Estimates from a network trained on simulations.

Within ML-r2SCAN+rVV10 with HSE06 band edges, WSi2N4 monolayer supported on ZrC(100) (remark: this method failed a lab check) is found to have an n-type Schottky barrier of 0.73 eV.
tetragonal HfSc2Ge2 in P4/mbm, tetragonal was studied in ML-r2SCAN meta-GGA, where its bulk modulus K equals 106 GPa.